Predictions of a model fitted to DFT for real and hypothetical materials:

| crystal | functional | remark | result |
|---|---|---|---|
| copper aluminum oxide (01−12) (delafossite type) covered by calcium(001) | ML-r2SCAN+rVV10 | this method failed a lab check | interface separation energy 1.4 J m⁻² |
| bilayer Ti2AsSe2 | ML-r2SCAN+rVV10 | this method failed a lab check | separation energy per unit area 0.37 J m⁻² |